{"compound": "KLi₄Te₃ (potassium lithium telluride)", "space_group": "#123", "system": "(111) face", "method": "ML-r²SCAN", "work function φ [eV]": 4.36}
{"compound": "YRhGa₃Ge (yttrium rhodium gallium germanide)", "space_group": "#63", "system": "(112) face", "method": "ML-r²SCAN", "work function φ [eV]": 4.12}
{"compound": "RuAu3", "space_group": "P42/mnm", "system": "(101) surface", "method": "ML-r²SCAN+rVV10", "work function φ [eV]": 5.20}
{"compound": "Hf₂Na₂OSb₂", "space_group": "#139", "system": "(112) face", "method": "ML-r²SCAN", "work function φ [eV]": 3.52}